Surrogate-model predictions

| crystal | symmetry | system | functional | result |
|---|---|---|---|---|
| zinc-blende BAs | - | H interstitial in the +1 charge state | ML-estimated r2SCAN | hopping barrier for long-range diffusion 0.68 eV |
| Ga2O3 | C2/m | Cd migration by the vacancy mechanism, β-phase, on Ga's site, paired with a vacancy of Ga, charge -4 | ML-predicted HSE06 | migration barrier 2.02 eV |
| BN | F-43m | Re_B with a neighbouring V_B in charge state -3, zinc-blende | surrogate HSE06 | migration energy 3.78 eV |
| ZnTe | F-43m | O hopping via vacancies, zinc-blende, on Te's site, paired with a vacancy of Te, charge +2 | ML-predicted r2SCAN | kinetic barrier to long-range diffusion 1.68 eV |